Estimates from a network trained on simulations (not first-principles results)

crystal; method; remark; hole barrier from the first layer into the second [eV]
In0.125Ga0.875As0.125Sb0.875/In0.625Al0.125Ga0.25As on AlSb(001); ML-HSE06 + spin-orbit coupling; this method failed a lab check; 0.44
SiGe (Ge fraction 0.625)–SiGe (Ge fraction 0.28125) heterointerface, strained to Ge (001); ML-HSE06 + spin-orbit coupling; this method failed a lab check; 0.17
AlP–GaAsP (P fraction 0.875) heterointerface, strained to GaAs (001); ML-HSE06 + spin-orbit coupling; this method failed a lab check; -0.67
InAsP (P fraction 0.9375)–GaAs heterointerface, strained to InP (001); ML-HSE06 + spin-orbit coupling; this method failed a lab check; -0.55
Cd0.625Mg0.375Se/MgS0.625Se0.375 on InP(001); ML-HSE06 + spin-orbit coupling; this method failed a lab check; 0.81
Zn0.6875Mg0.3125S0.625Te0.375–AlGaAs (Al fraction 0.625) heterointerface, strained to Ge (001); ML-HSE06 + spin-orbit coupling; this method failed a lab check; -0.32
GeSn (Sn fraction 0.125)–GaAs heterointerface, strained to Ge (110); ML-HSE06 + spin-orbit coupling; this method failed a lab check; 0.86
In0.1875Al0.0625Ga0.75Sb–In0.125Ga0.875As0.1875Sb0.8125 heterointerface, strained to InAs (001); ML-HSE06 + spin-orbit coupling; this method failed a lab check; 0.11
Zn0.5Cd0.5S0.8125Te0.1875/Si on Si0.25Ge0.75(001); ML-HSE06 + spin-orbit coupling; this method failed a lab check; -0.63
InAlAs (In fraction 0.0625)–SiGe (Ge fraction 0.3125) heterointerface, strained to InP (001); ML-HSE06 + spin-orbit coupling; this method failed a lab check; -0.62
MgCdO (Mg fraction 0.25)–InAlN (In fraction 0.125) heterointerface, strained to Al0.1875Ga0.8125N (0001); ML-HSE06 + spin-orbit coupling; this method failed a lab check; 0.54
InP/In0.5Al0.5As on GaAs0.4375Sb0.5625(110); ML-HSE06 + spin-orbit coupling; this method failed a lab check; -0.18
Al0.25Ga0.75As0.9375P0.0625–In0.375Al0.625As0.6875Sb0.3125 heterointerface, strained to In0.375Al0.625As (001); ML-HSE06 + spin-orbit coupling; this method failed a lab check; -0.20
InAs–In0.4375Al0.25Ga0.3125As0.4375Sb0.5625 heterointerface, strained to In0.5Al0.5As (001); ML-HSE06 + spin-orbit coupling; this method failed a lab check; -0.37
In0.9375Al0.0625As0.6875P0.3125–ZnTe heterointerface, strained to GaSb (001); ML-HSE06 + spin-orbit coupling; this method failed a lab check; 0.01
GaAs0.875P0.125/AlP on GaAs(001); ML-HSE06 + spin-orbit coupling; this method failed a lab check; 0.89
In0.375Ga0.625As0.8125Sb0.1875/In0.8125Al0.0625Ga0.125As0.5P0.5 on ZnTe(001); ML-HSE06 + spin-orbit coupling; this method failed a lab check; 0.39
InAlN (In fraction 0.125)–InAlN (In fraction 0.1875) heterointerface, strained to ZnO (0001); ML-HSE06 + spin-orbit coupling; this method failed a lab check; -0.12
GaAs–AlAsP (P fraction 0.5) heterointerface, strained to InP (001); ML-HSE06 + spin-orbit coupling; this method failed a lab check; 0.67
In0.625Al0.375As/In0.3125Al0.6875As0.75P0.25 on InP(110); ML-HSE06 + spin-orbit coupling; this method failed a lab check; 0.19
Hg0.625Mg0.375Se/Al0.625Ga0.375Sb on InAs(110); ML-HSE06 + spin-orbit coupling; this method failed a lab check; -1.10
AlGaAs (Al fraction 0.125)–HgZnS (Hg fraction 0.3125) heterointerface, strained to GaAs (110); ML-HSE06 + spin-orbit coupling; this method failed a lab check; 1.07
InGaAs (In fraction 0.875)–InAlAs (In fraction 0.75) heterointerface, strained to GaAs (001); ML-HSE06 + spin-orbit coupling; this method failed a lab check; 0.17
GeSn (Sn fraction 0.03125)–SiGe (Ge fraction 0.59375) heterointerface, strained to GaAs (001); ML-HSE06 + spin-orbit coupling; this method failed a lab check; 0.37
SiGe (Ge fraction 0.96875)–Ge heterointerface, strained to GaAs (110); ML-HSE06 + spin-orbit coupling; this method failed a lab check; -0.03
InGaAs (In fraction 0.375)–In0.6875Al0.0625Ga0.25As heterointerface, strained to In0.75Al0.25As (001); ML-HSE06 + spin-orbit coupling; this method failed a lab check; 0.15
AlSb–In0.625Al0.375As0.75Sb0.25 heterointerface, strained to GaSb (001); ML-HSE06 + spin-orbit coupling; this method failed a lab check; 0.12
InAsP (P fraction 0.8125)–InP heterointerface, strained to GaSb (001); ML-HSE06 + spin-orbit coupling; this method failed a lab check; 0.05
Si–Si0.21875Ge0.6875Sn0.09375 heterointerface, strained to Ge (110); ML-HSE06 + spin-orbit coupling; this method failed a lab check; -0.58
Zn0.9375Cd0.0625Se0.1875Te0.8125–InP heterointerface, strained to InP (110); ML-HSE06 + spin-orbit coupling; this method failed a lab check; 0.41
In0.8125Al0.125Ga0.0625As–ZnTe heterointerface, strained to InAs (001); ML-HSE06 + spin-orbit coupling; this method failed a lab check; 0.07
InGaAs (In fraction 0.625)–InAlP (In fraction 0.5) heterointerface, strained to InP (001); ML-HSE06 + spin-orbit coupling; this method failed a lab check; 0.57